ML estimates (not first-principles results).

With ML-PBEsol+U, we obtain for Er2SiO4S [Cmce, #64] an ionic permittivity of 10.4.
Calculations on C16H12F2O2S [P-1] with ML-r²SCAN+rVV10 shifted to the HSE06 gap yield an efficiency of an ideal solar cell 0.5 μm thick by direct absorption of 0.1 %.
Calculations on CeZn2Co12Ni9 [R3m] with ML-DFT-r2SCAN yield a resistivity times mean free path along best axis of 13.1 ×10⁻¹⁶ Ω m².
Calculations on GdHf6ZrP12 [P1] with ML-DFT-r2SCAN yield a resistivity times mean free path along worst axis of 79 ×10⁻¹⁶ Ω m².